# Properties predicted by machine learning for real and hypothetical materials (not simulated directly)

At the ML-r2SCAN+rVV10 level, Tl(10-10)/monolayer Bi2Se3 shows an ideal work of separation (unrelaxed) of 0.49 J m⁻². According to ML-r2SCAN+rVV10, amorphous As53Te34Ge13 (remark: a learned potential made the glass) has a formation energy per atom of 0.11 eV atom⁻¹.